Within ML-DFT (r2SCAN), elpasolite CeKCs2F6 is found to have an electron DOS effective mass of 1.7 m₀. Within ML-DFT (r2SCAN), Bi8V2CaCs12O24 [#5] is found to have an electron DOS effective mass of 2.6 m₀. Within ML-r2SCAN+rVV10, MnB12H12 [#12] is found to have an electron DOS effective mass of 7 m₀. Within ML-r2SCAN+rVV10, ZnTl2Cl4 [#11] is found to have an electron DOS effective mass of 1.1 m₀. Within ML-r2SCAN+rVV10, Ca2SrRaSb2O [#107] is found to have an electron DOS effective mass of 0.3 m₀. BaTa2O11As2 [#166] was studied in ML-DFT (r2SCAN), where its electron DOS effective mass equals 1.5 m₀. Within ML-r2SCAN+rVV10, Ag2Yb2I3F3 [#51] is found to have an electron DOS effective mass of 0.4 m₀. Within ML-r2SCAN+rVV10, Cs2TeBr6 [#225] is found to have an electron DOS effective mass of 1.0 m₀. InAg2BSe4 [#82] was studied in ML-DFT (r2SCAN), where its electron DOS effective mass equals 0.12 m₀. Within ML-r2SCAN+U, CrIn2VF6 [#139] is found to have an electron DOS effective mass of 0.7 m₀. CsIBr2 [#166] was studied in ML-r2SCAN+rVV10, where its electron DOS effective mass equals 2.6 m₀. La3MnInS7 [P63] was studied in ML-DFT (r2SCAN), where its electron DOS effective mass equals 8 m₀. Within ML-r2SCAN+rVV10, ordered ZrI0.5Cl2.5 [#38] is found to have an electron DOS effective mass of 4 m₀. Within ML-DFT (r2SCAN), RuSc4HfO10 [#20] is found to have an electron DOS effective mass of 10 m₀. Within ML-DFT (r2SCAN), Li4SeBr2 [I4/mmm] is found to have an electron DOS effective mass of 0.4 m₀. Sr2YCu2GaO7 [Ima2] was studied in ML-r2SCAN+U, where its electron DOS effective mass equals 2.0 m₀. Within ML-r2SCAN+U, ZnMn(CO3)2 [R-3] is found to have an electron DOS effective mass of 1.5 m₀. Li4Gd2Mo3O13F2 [I4/mmm] was studied in ML-DFT (r2SCAN), where its electron DOS effective mass equals 4 m₀. Within ML-r2SCAN+rVV10, SrY2Se2S2 [P-1] is found to have an electron DOS effective mass of 0.8 m₀. Within ML-r2SCAN+rVV10, SnK2Cl3F [#71] is found to have an electron DOS effective mass of 1.4 m₀. Within ML-r2SCAN+rVV10, C9H12Tb2F6 [#1] is found to have an electron DOS effective mass of 4 m₀. Within ML-r2SCAN+U, CrMgCaH4F [#15] is found to have an electron DOS effective mass of 3 m₀. Within ML-r2SCAN+rVV10, LiLaBaTeSe2 [#63] is found to have an electron DOS effective mass of 0.7 m₀. Within ML-DFT (r2SCAN), Sc2MgS4 [#62] is found to have an electron DOS effective mass of 1.4 m₀.